Estimates, from a fitted model

ML-estimated enthalpy of formation from the elements [eV/at.]
Sm₅O₇ = -3.8
Fe₃SO₆Br₃ = -1.3
Pr₁₀O₂₄S₃ = -3.2
K₃O = -0.9
SnICl [Pnma] = -0.8
AgKSe₂ [I4̄2d, No. 122] = -0.62
IO = -0.22
Bi₂BaCO₅ = -1.8
FeCa₂N₃ = -0.9
YbNaCl₄ = -2.4
NaPt2O4 = -0.9
GdV3S9 = -1.1
beryllium selenate (BeSeO₄) = -1.5
PO2 = -2.2
InH₂AgO₃ = -1.2
La2NiSe4 [Cmce] = -1.7
KBrO₂ = -0.8
PtPdCuGa = -0.50
TcSrBa₅CsO₁₀ = -2.7
BiSe0.77S0.23I = -0.36
CaNi₂Ge [Pm3̄m, No. 221] = -0.46
barium nitride (Ba₃N₂) = -0.67
Hf₀.₉₅Y₀.₀₅O₂ = -3.9
La₁.₂Pr₁.₈PbO = -1.7
rubidium tetrathiophosphate (Rb₃PS₄) = -1.2
AgNdLa₂K₂Br₁₂ = -2.0
Ga₃Ca = -0.41
Sn₂Yb₂S₇ = -1.3
Sn5V2O10 = -1.9
EuBr2 = -2.4
AgIO₂F₂ = -0.9
ZrF = -2.4